About these data: all values are estimated by a machine-learned model of the named method and are neither calculated nor measured. Some random noise has been added.

In the case of a single Ta interstitial at the interface between Re and SiGe(001) (remark: an idealized interface), the dopant segregation energy (positive if the dopant prefers the semiconductor interior to every interface site) from estimated r2SCAN is -2.9 eV.
For reference, the estimated r2SCAN dopant segregation energy (positive if the dopant prefers the semiconductor interior to every interface site) for a single B atom replacing Si at the boundary between Si(110) and a film of V3Sn (remark: an idealized interface) is -1.5 eV.
Estimated r2SCAN interfacial segregation energy (energy at the preferred interface site, taking the semiconductor interior as zero) for a substitutional Te atom at the interface of PdGe on Si(001) (remark: an idealized interface): -2.0 eV.
The estimated r2SCAN result for the segregation energy (best interface site versus semiconductor bulk, negative values favour pile-up) of the YSi (CrB type)/SiGe(001) interface with substitutional Al on the Si site (remark: an idealized interface) is -0.96 eV.
Question: For substitutional Sb sitting between the Hf5Si3 film and the Si(111) surface (remark: an idealized interface), what is the interface segregation energy (lowest-energy interface site minus semiconductor bulk site) in estimated r2SCAN? Answer: -0.3 eV.
The estimated r2SCAN solute segregation energy (energy with the dopant at its preferred interface site less that with it in the semiconductor) for YZn on Si(110) with Cu at an interstitial site at the interface (remark: an idealized interface) is about -1.66 eV.
Next is interstitial Mo at the interface between Cu (fcc) and Si(110) (remark: an idealized interface), where estimated r2SCAN puts the energy of segregation (dopant at the optimal interface site minus dopant in the semiconductor) at about -1.77 eV.
Using estimated r2SCAN, we find that the segregation energy (minimum dopant energy over interface sites minus its energy within the semiconductor) for one B atom in place of a host Si atom at the interface of Er5Si3 (Mn5Si3 type) on Si(111) (remark: an idealized interface) is about -0.8 eV.
For the segregation energy (dopant energy at the best interface site minus that inside the semiconductor) of a single Hf interstitial at the interface of Ge(001) with an overlayer of Rh (fcc) (remark: an idealized interface), estimated r2SCAN yields -4.04 eV.
The estimated r2SCAN number for the bulk-to-interface segregation energy of the Ge-on-Si substitution at the boundary between Si(110) and a film of NiB (relaxed from COD 9008947) (remark: an idealized interface) is 0.2 eV.
